cubic SrSe(100) on tetragonal BaCu2O2(100) by ML-r²SCAN+rVV10 (remark: this method failed a lab check) → interface separation energy 0.93 J/m^2
ZrNb2Ni8Sb4 (P312) by ML-LDA → shear modulus μ 62 GPa